Surrogate-model predictions

compound & theory & remark & work of interfacial separation [J/m²] \\
\hline
cubic Laves phase NdMg$_{2}$ (111)/monoclinic Ir$_{4}$Si$_{5}$ (001) junction & surrogate r2SCAN+rVV10 & - & 3.25 \\
tetragonal PdHg (110)/rhombohedral Ba$_{3}$As$_{2}$O$_{8}$ (0001) junction & surrogate r2SCAN+rVV10 & this method failed a lab check: work of separation & 0.4 \\
Fm-3m ScSe(100) on Pm-3m PdCu3(111) & surrogate r2SCAN+rVV10 & - & 1.91 \\
cubic PbS (100)/rhombohedral RbDyS$_{2}$ (0001) junction & surrogate r2SCAN+rVV10 & - & 0.21 \\
cubic Co$_{2}$MnGa (110)/orthorhombic CoGe$_{2}$ (111) junction & surrogate r2SCAN+rVV10 & - & 3.07 \\
rutile-type IrO$_{2}$ (100)/tetragonal TaRu (101) junction & surrogate r2SCAN+rVV10 & - & 5.13 \\
P63/mmc InGaO3(10-12) on Fm-3m Mg2Ge(110) & surrogate r2SCAN+rVV10 & - & 1.81 \\
P63/mmc Mo2GaC(0001) on Pnma YAlO3(110) & surrogate r2SCAN+rVV10 & this method failed a lab check: work of separation & 1.83 \\
ζ-Fe2N-type W$_{2}$C (101)/zircon-type TbPO$_{4}$ (100) junction & surrogate r2SCAN+rVV10 & this method failed a lab check: work of separation & 1.7 \\
D0a Cu$_{3}$Al (100)/orthorhombic Al$_{4}$CO$_{4}$ (110) junction & surrogate r2SCAN+rVV10 & this method failed a lab check: work of separation & 1 \\
P63/mmc Hf2S(0001) on Pbcn V2C(010) & surrogate r2SCAN+rVV10 & - & 4.78 \\
monoclinic Nb$_{2}$Se (100)/trigonal Ti$_{3}$O (10$\bar{1}$0) junction & surrogate r2SCAN+rVV10 & - & 2.5 \\